Output of a DFT surrogate for known or invented materials

interface between CaSi and c-BN(001) | ML-r2SCAN with HSE06 band edges (remark: this method failed a lab check) | electron barrier height 2.84 eV
interface between Ga and ZnO(10-10) | ML-r2SCAN with HSE06 band edges (remark: this method failed a lab check) | electron barrier height -0.17 eV
interface between NiAs<sub>2</sub> and β-Ga<sub>2</sub>O<sub>3</sub>(001) | ML-r2SCAN with HSE06 band edges (remark: this method failed a lab check) | electron barrier height 1.11 eV
interface between Sc<sub>3</sub>CoC<sub>4</sub> and AlN(000-1) | ML-r2SCAN with HSE06 band edges (remark: this method failed a lab check) | electron barrier height 1.72 eV
interface between Er<sub>3</sub>Si<sub>5</sub> and c-BN(001) | ML-r2SCAN with HSE06 band edges (remark: this method failed a lab check; 4f levels left out) | electron barrier height 3.35 eV
interface between Ti<sub>3</sub>Pd<sub>5</sub> and Ge(111) | ML-r2SCAN with HSE06 band edges (remark: this method failed a lab check) | electron barrier height 0.56 eV
VGe2 on β-Ga2O3(-201) | ML-r2SCAN with HSE06 band edges (remark: this method failed a lab check) | electron barrier height 0.19 eV
Mo2C on H-terminated diamond(001) | ML-r2SCAN with HSE06 band edges (remark: this method failed a lab check) | electron barrier height 4.80 eV
interface between TiFe and Si(001) | ML-r2SCAN with HSE06 band edges (remark: this method failed a lab check) | electron barrier height 0.34 eV
interface between Hf<sub>2</sub>Ga and β-Ga<sub>2</sub>O<sub>3</sub>(001) | ML-r2SCAN with HSE06 band edges (remark: this method failed a lab check) | electron barrier height -0.07 eV
Cu2As on AlGaN2(000-1) | ML-r2SCAN with HSE06 band edges (remark: this method failed a lab check) | electron barrier height 2.82 eV
interface between Yb<sub>3</sub>Si<sub>5</sub> and AlGaN<sub>2</sub>(000-1) | ML-r2SCAN with HSE06 band edges (remark: this method failed a lab check) | electron barrier height 1.81 eV